Values estimated by a neural network for real and hypothetical materials

When a neutral vacant copper site in SmCu2Zn (space group Pmma) (Cu-rich) is calculated with ML-r2SCAN, the formation energy is 0.75 eV.
We ran ML-r2SCAN on a neutral vacant indium site in ThIrIn2 (space group Cmcm) (In-rich) and found that its formation energy is 1.43 eV.
When a neutral N vacancy in Ga8C3N4 (space group R-3m) (N-rich) is calculated with ML-r2SCAN, the formation energy is 1.48 eV.
We ran ML-r2SCAN on a neutral vacant iron site in TcFe2Mg5 (space group I4/mmm) (Fe-rich) and found that its formation energy is 0.65 eV.
When a neutral vacant silver site in Ag2CdSiTe2O2 (space group Fmm2) (Ag-rich) is calculated with ML-r²SCAN+rVV10, the formation energy is 0.07 eV.
When a neutral vacant iron site in Ce3InFe2GeS7 (space group I-42d) (Fe-rich) is calculated with ML-r²SCAN+rVV10, the formation energy is 0.17 eV.
We ran ML-r2SCAN on a neutral vacant scandium site in Sc5TiPd6 (space group Immm) (Sc-rich) and found that its formation energy is 1.99 eV.
When a neutral O vacancy in Ra2Mn3As2O2 (space group I4/mmm) (O-rich) is calculated with ML-r2SCAN, the formation energy is 5.22 eV.
We ran ML-r²SCAN+rVV10 on a neutral vacant sulfur site in K3Gd3P4S16 (space group C2/c) (S-rich) and found that its formation energy is 1.28 eV.
We ran ML-r²SCAN+rVV10 on a neutral vacant selenium site in Nb2Pd3Se8 (space group Pbam) (Se-rich) and found that its formation energy is 2.18 eV.
We ran ML-r²SCAN+U on a neutral Cd vacancy in Rb3CdNp2O9 (space group P3m1) (Cd-rich) and found that its formation energy is 4.77 eV.
We ran ML-r2SCAN on a neutral vacant lead site in BaSiPbO5 (space group Pm-3m) (Pb-rich) and found that its formation energy is 6.76 eV.